Task: estimate the ML-r2SCAN shifted to the HSE06 gap result for Ba4In6O13 in Iba2.
Answer: onset of direct absorption at 10 per μm 3.87 eV

Q: What does ML-r2SCAN+U shifted to the HSE06 gap give for Ca2Mn2O7 in P-1?
A: The onset of direct absorption at 10 per μm is 3.47 eV.

Task: estimate the ML-r2SCAN shifted to the HSE06 gap result for Na2SrCaSe16S4 in P-1.
Answer: onset of direct absorption at 10 per μm 2.32 eV

Task: estimate the ML-r2SCAN+rVV10 shifted to the HSE06 gap result for C7H4O2SZn in C2/c.
Answer: onset of direct absorption at 10 per μm 4.06 eV

Q: What does ML-r2SCAN+rVV10 shifted to the HSE06 gap give for Na2GdScSe4 in P-3m1?
A: The onset of direct absorption at 10 per μm is 3.15 eV.

Q: What does ML-r2SCAN+rVV10 shifted to the HSE06 gap give for C10H17N3Se5 in P-1?
A: The onset of direct absorption at 10 per μm is 2.77 eV.

Task: estimate the ML-r2SCAN+rVV10 shifted to the HSE06 gap result for Rb2LiCl3 in Cmcm.
Answer: onset of direct absorption at 10 per μm 7.40 eV

Q: What does ML-r2SCAN+U shifted to the HSE06 gap give for SrLaMnO4 in Cc?
A: The onset of direct absorption at 10 per μm is 2.50 eV.